Surrogate-model predictions

At the surrogate r2SCAN+rVV10 level, cubic AgSbF6(100) with a cubic PaN(100) overlayer (remark: this method failed a lab check: work of separation) shows a work of separation of 5.58 J/m².
At the surrogate r2SCAN+rVV10 level, F-43m AlP(110) on I4/mmm RbAgO(110) shows a work of separation of 0.48 J/m².
At the surrogate r2SCAN+rVV10 level, hexagonal Ru(10-10) with an orthorhombic IrGe(001) overlayer shows a work of separation of 4.07 J/m².
At the surrogate r2SCAN+rVV10 level, Sr(111) on top of orthorhombic perovskite-structured LaInO3(010) (remark: this method failed a lab check: a work of adhesion's change between two substrates) shows a work of separation of 3.12 J/m².
At the surrogate r2SCAN+rVV10 level, hexagonal MoC(10-10) with a cubic PrH2(111) overlayer shows a work of separation of 2.94 J/m².
At the surrogate r2SCAN+rVV10 level, tetragonal LuPO4(110) with an orthorhombic ZnCl2(010) overlayer shows a work of separation of 0.58 J/m².
At the surrogate r2SCAN+rVV10 level, hexagonal Na3P(10-10) with a cubic ScAl3(111) overlayer (remark: this method failed a lab check: work of separation) shows a work of separation of 0.66 J/m².
At the surrogate r2SCAN+rVV10 level, hexagonal Hf3Al3C5(0001) with a cubic ZrRu(110) overlayer shows a work of separation of 3.44 J/m².
According to surrogate r2SCAN+rVV10, CuPd(110) on top of litharge-structured PbO(001) (remark: this method failed a lab check: a work of adhesion's change between two substrates) has a work of separation of 1.14 J/m².
According to surrogate r2SCAN+rVV10, tetragonal PbBrF(001) with a cubic LiF(100) overlayer has a work of separation of 0.21 J/m².
According to surrogate r2SCAN+rVV10, orthorhombic Hf3AlN(021) with a hexagonal MgB2(10-11) overlayer has a work of separation of 3.66 J/m².
At the surrogate r2SCAN+rVV10 level, rhombohedral MoB2(10-14) with an orthorhombic VB(010) overlayer shows a work of separation of 4.81 J/m².